Learned estimates of DFT results for materials that may not exist.

When GaVMn4 (space group R-3m) is calculated with ML-r²SCAN, the resistivity–mean free path product along the best axis is 14.2 ×10⁻¹⁶ Ω m².

We ran ML-r²SCAN on Ca$_2$IrSc$_3$ (space group P6/mmm) and found that its resistivity–mean free path product along the best axis is 20.1 ×10⁻¹⁶ Ω m².

We ran ML-r²SCAN on AuBa$_3$Mg$_3$Pt$_2$ (space group P-1) and found that its resistivity–mean free path product along the best axis is 22.0 ×10⁻¹⁶ Ω m².

When Ag$_8$Hf$_3$W$_4$Zr (space group R-3m) is calculated with ML-r²SCAN, the resistivity–mean free path product along the best axis is 14.5 ×10⁻¹⁶ Ω m².

We ran ML-r²SCAN on Be$_6$FeN$_5$Sm (space group P-3m1) and found that its resistivity–mean free path product along the best axis is 37.6 ×10⁻¹⁶ Ω m².

We ran ML-r²SCAN on Ba$_2$CuGe$_4$Pt$_3$ (space group P-4m2) and found that its resistivity–mean free path product along the best axis is 11.9 ×10⁻¹⁶ Ω m².

We ran ML-r²SCAN on Ag$_6$Cu$_{18}$Er$_2$Sb$_3$Tl$_6$ (space group I4/mcm) and found that its resistivity–mean free path product along the best axis is 20.3 ×10⁻¹⁶ Ω m².

We ran ML-r²SCAN on Si$_8$TaW$_3$ (space group I4$_1$md) and found that its resistivity–mean free path product along the best axis is 20.8 ×10⁻¹⁶ Ω m².

When GeNi$_5$Pd$_2$Sn$_2$Sr (space group P-3m1) is calculated with ML-r²SCAN, the resistivity–mean free path product along the best axis is 9.4 ×10⁻¹⁶ Ω m².

When Cu$_2$NbSi$_4$Ti (space group P4mm) is calculated with ML-r²SCAN, the resistivity–mean free path product along the best axis is 23.6 ×10⁻¹⁶ Ω m².

We ran ML-r²SCAN on Ag$_2$NiZr$_5$ (space group Pbam) and found that its resistivity–mean free path product along the best axis is 14.9 ×10⁻¹⁶ Ω m².

We ran ML-r²SCAN on BaPdPt2Sn2 (space group P-3m1) and found that its resistivity–mean free path product along the best axis is 10.1 ×10⁻¹⁶ Ω m².

We ran ML-r²SCAN on In$_3$Ti$_2$Y$_2$Zn$_3$ (space group C2/m) and found that its resistivity–mean free path product along the best axis is 27.8 ×10⁻¹⁶ Ω m².

We ran ML-r²SCAN on Mo2CoLa (space group Pmm2) and found that its resistivity–mean free path product along the best axis is 15.6 ×10⁻¹⁶ Ω m².

We ran ML-r²SCAN on AuB$_3$La$_2$Rh$_4$ (space group P-4m2) and found that its resistivity–mean free path product along the best axis is 20.9 ×10⁻¹⁶ Ω m².

When Ga$_3$GeHf$_6$Si$_{12}$Zr$_2$ (space group P2$_1$/c) is calculated with ML-r²SCAN, the resistivity–mean free path product along the best axis is 18.7 ×10⁻¹⁶ Ω m².

We ran ML-r²SCAN on Mg$_3$Rh$_4$Ti (space group R-3m) and found that its resistivity–mean free path product along the best axis is 11.4 ×10⁻¹⁶ Ω m².

We ran ML-r²SCAN on SiTaZr (space group P-62m) and found that its resistivity–mean free path product along the best axis is 16.4 ×10⁻¹⁶ Ω m².

When Ga8Sb3 (space group R-3c) is calculated with ML-r²SCAN, the resistivity–mean free path product along the best axis is 17.5 ×10⁻¹⁶ Ω m².

When Co$_4$Fe$_3$Pt$_2$Ta$_{12}$ (space group I4) is calculated with ML-r²SCAN, the resistivity–mean free path product along the best axis is 18.3 ×10⁻¹⁶ Ω m².

When MgAuAs (space group P63mc) is calculated with ML-r²SCAN, the resistivity–mean free path product along the best axis is 68.7 ×10⁻¹⁶ Ω m².

When As$_2$Ce$_2$Se$_9$ (space group Pmma) is calculated with ML-r2SCAN+rVV10, the resistivity–mean free path product along the best axis is 29.4 ×10⁻¹⁶ Ω m².

When Ce$_3$Fe$_3$Ga$_3$Nb$_2$Sb$_3$ (space group P4/nmm) is calculated with ML-r²SCAN, the resistivity–mean free path product along the best axis is 26.6 ×10⁻¹⁶ Ω m².

When C$_4$Fe$_3$ (space group Immm) is calculated with ML-r²SCAN, the resistivity–mean free path product along the best axis is 15.4 ×10⁻¹⁶ Ω m².

We ran ML-r²SCAN on ScRhIn2Al2 (space group Pmma) and found that its resistivity–mean free path product along the best axis is 21.5 ×10⁻¹⁶ Ω m².

We ran ML-r²SCAN on Ba$_2$BiGa$_3$Ge$_4$ (space group P-4m2) and found that its resistivity–mean free path product along the best axis is 12.5 ×10⁻¹⁶ Ω m².

We ran ML-r²SCAN on Hf2Co2Ir2RuAl (space group P-4m2) and found that its resistivity–mean free path product along the best axis is 22.4 ×10⁻¹⁶ Ω m².

We ran ML-r²SCAN on TiCrAl6 (space group P4/mmm) and found that its resistivity–mean free path product along the best axis is 15.9 ×10⁻¹⁶ Ω m².

When Ge$_2$Ti$_6$Y (space group P-62m) is calculated with ML-r²SCAN, the resistivity–mean free path product along the best axis is 20.2 ×10⁻¹⁶ Ω m².

We ran ML-r²SCAN on Co$_{14}$CrGe (space group Cmmm) and found that its resistivity–mean free path product along the best axis is 9.8 ×10⁻¹⁶ Ω m².

We ran ML-r2SCAN+rVV10 on Ba3Ag2Zn3 (space group Cmcm) and found that its resistivity–mean free path product along the best axis is 21.5 ×10⁻¹⁶ Ω m².

We ran ML-r²SCAN on NiRhTi$_2$Y (space group P4/nmm) and found that its resistivity–mean free path product along the best axis is 13.1 ×10⁻¹⁶ Ω m².